Machine-learning estimates for known or invented materials (not first-principles results).

- Ac₂GaAlO₆ (space group I-42m): ML-r²SCAN me* 0.40 m_e
- MgTe/In₀.₇₅Al₀.₂₅As₀.₇₅Sb₀.₂₅ heterojunction on CdSe₀.₆₂₅Te₀.₃₇₅(001): ML-HSE06 with spin–orbit coupling (remark: this method failed a lab check) VBO (MgTe − In₀.₇₅Al₀.₂₅As₀.₇₅Sb₀.₂₅) -1.01 eV
- Sn/In0.5625Al0.4375As0.4375Sb0.5625 on In0.9625Ga0.0375P(110): ML-HSE06 with spin–orbit coupling (remark: this method failed a lab check) CBO (In₀.₅₆₂₅Al₀.₄₃₇₅As₀.₄₃₇₅Sb₀.₅₆₂₅ − Sn) 0.10 eV
- Sr0.5Pb0.5Zr0.75Hf0.25O3/Ba0.5Pb0.5TiO3 on KNbO3(001): an ML model of a dielectric-dependent hybrid with spin–orbit coupling (remark: this method failed a lab check) CBO (Ba₀.₅Pb₀.₅TiO₃ − Sr₀.₅Pb₀.₅Zr₀.₇₅Hf₀.₂₅O₃) -1.44 eV
- amorphous 63ZrO₂–24Ta₂O₅–8.9P₂O₅–4.1Lu₂O₃ (mol%): ML-r²SCAN with HSE06's shift (remark: a learned potential made the glass; this method failed a lab check) predicted Eg (Tauc) 4.94 eV
- 4H-SiC channel with a PrYO₃ dielectric: ML-r²SCAN with hybrid band edges (remark: a learned potential made the glass; this method failed a lab check; 4f levels left out) electron barrier height -0.14 eV
- Pd(111) on GaN(10−10) (wurtzite structure): ML-r²SCAN+rVV10 with HSE06 band edges n-type SBH 1.77 eV
- lithium borocarbide (space group Cmce), (100) slab: ML-r²SCAN ionisation energy 1.98 eV
- Ba₆IrIn (space group C2/m), (10-3) slab: ML-GGA-PBEsol workfunction 2.42 eV
- rhombohedral RhF₃(01-12)/cubic SrF₂(111) junction: ML-r²SCAN+rVV10 with HSE06 band edges VBO (RhF₃ − SrF₂) 1.70 eV
- Al₂Ga₃As₃S₃ (space group R-3c): ML-HSE enthalpy of formation -0.68 eV per atom
- OsAlV₂O₆ (space group P-1): ML-r²SCAN+U (remark: without LO-TO splitting) highest phonon wavenumber at q = 0 (without LO–TO splitting) 723 cm-1
- Li₅NbO₅ (space group C2/m): ML-r²SCAN (remark: without LO-TO splitting) highest phonon wavenumber at q = 0 (without LO–TO splitting) 785 cm-1
- ordered Rb₂Te₀.₃₇₅Se₂.₆₂₅ (space group I-4m2), (110) slab: ML-r²SCAN+rVV10 surface energy per unit area 0.29 J m-2
- LiMnCl₃ (space group C2/m): ML-r²SCAN+U+rVV10 me* 6.3 m_e
- LaScO₃/KNb₀.₅Sb₀.₅O₃ heterojunction on KTaO₃(001): an ML model of a dielectric-dependent hybrid with spin–orbit coupling (remark: this method failed a lab check) CBO (KNb₀.₅Sb₀.₅O₃ − LaScO₃) -2.07 eV
- K₂Ce₂SnSe₆ (space group R-3), (12-32) slab: ML-r²SCAN+rVV10 surface energy per unit area 0.41 J m-2
- WAl₂ (space group C2/m), (001) slab: ML-GGA-PBEsol surface energy per unit area 1.73 J m-2
- amorphous Mg₃₇Ca₅₂Zr₁₁: ML-r²SCAN (remark: a learned potential made the glass) density (d) 2.06 g cm⁻³
- In₀.₅Ga₀.₅P/InAs heterojunction on InP(001): ML-HSE06 with spin–orbit coupling (remark: this method failed a lab check) VBO (In₀.₅Ga₀.₅P − InAs) -0.40 eV
- Sr₀.₅Ca₀.₅HfO₃/Ba₀.₅Ca₀.₅Sn₀.₂₅Ge₀.₇₅O₃ heterojunction on La₀.₅Bi₀.₅In₀.₅Lu₀.₅O₃(001): an ML model of a dielectric-dependent hybrid with spin–orbit coupling (remark: this method failed a lab check) CBO (Ba₀.₅Ca₀.₅Sn₀.₂₅Ge₀.₇₅O₃ − Sr₀.₅Ca₀.₅HfO₃) -3.79 eV
- LiZn₇ (space group I4/mmm), (105) slab: ML-r²SCAN workfunction 4.12 eV
- orthorhombic Sr₂VO₄: ML-HSE electronic part of the relative permittivity (εel) 3.57
- Ag₈AlGe₇Sb₁₆ (space group I-4), (213) slab: ML-r²SCAN surface energy per unit area 0.49 J m-2